Estimates for ideal, clean interfaces

Calculations on I4/mmm TiAl3 (112) grown on P63/mmc Be (10-10) with estimated r2SCAN+rVV10 yield a work of separation per unit area of 2.9 J/m2. Calculations on P63/mmc Ho (0001) grown on Fm-3m SrSe (100) with estimated r2SCAN+rVV10 (remark: this method failed a lab check: work of separation) yield a work of separation per unit area of 0.9 J/m2. Calculations on La(111) on B2O3(01−11) (trigonal boria structure) with estimated r2SCAN+rVV10 (remark: this method failed a lab check: a work of adhesion's change between two substrates) yield an interface separation energy of 0.8 J/m2. Calculations on P4/nmm LaOF (100) grown on Fm-3m PbF2 (110) with estimated r2SCAN+rVV10 yield a work of separation per unit area of 1.5 J/m2. With estimated r2SCAN+rVV10, we obtain for Pm-3m TmTl (110) grown on P-3m1 SnS2 (0001) (remark: this method failed a lab check: work of separation) a work of separation per unit area of 1.9 J/m2. With estimated r2SCAN+rVV10, we obtain for Fm-3m TaC (100) grown on P63/mmc Ti2AlN (0001) a work of separation per unit area of 3.9 J/m2. With estimated r2SCAN+rVV10, we obtain for R-3m YOF (0001) grown on P-3m1 MgI2 (0001) a work of separation per unit area of 0.2 J/m2. With estimated r2SCAN+rVV10, we obtain for I4/mmm BaO2 (001) grown on Pnma La2TiO5 (001) a work of separation per unit area of 1.1 J/m2.